# A fitted model's guesses for known or invented materials (not first-principles results)

MoLaGe₃ (P6₃/mmc, no. 194), single Mo ↔ Ge site swap, charge: 0 / ML-r2SCAN meta-GGA / energy to exchange two nearby atoms: 3.39 eV
hexagonal Tm (101̄0) on orthorhombic OsAs₂ (010) / ML-r2SCAN+rVV10 with HSE06 band edges (remark: this method failed a lab check; 4f levels left out) / electron barrier: 0.21 eV